Machine-learning estimates, not calculations

ML-r²SCAN+rVV10 run on Pm-3m SmRh(110) on Pnma SrCO3(101) (remark: this method failed a lab check: work of separation) finished: ideal work of separation = 1.09 J/m2
ML-r²SCAN+rVV10 run on Im-3m W(110) on Fm-3m HoTe(100) finished: ideal work of separation = 2.2 J/m2
ML-r²SCAN+rVV10 run on W(110)/spinel-type MgAl2O4(001) stack (remark: this method failed a lab check: a work of adhesion's change between two substrates) finished: ideal work of separation = 1.15 J/m2
ML-r²SCAN+rVV10 run on Co2MnSi(110)/LaRh(010) finished: ideal work of separation = 2.53 J/m2